# Output of a DFT surrogate for real and hypothetical materials (not simulated directly)

When the (013) surface of orthorhombic RbKPdAs (Ama2, #40) is calculated with ML-r2SCAN+rVV10, the E_vac − EF is 2.05 eV.

We ran ML-r²SCAN on an amorphous SiO2–HfO2 dielectric stack incorporating a layer of Y–Al–O with cation fractions of 75% Y and 25% Al (remark: a learned potential made the glass; this method failed a lab check; the HfO2 is largely crystalline) and found that its threshold-voltage change (ΔVTH) is -0.288 V.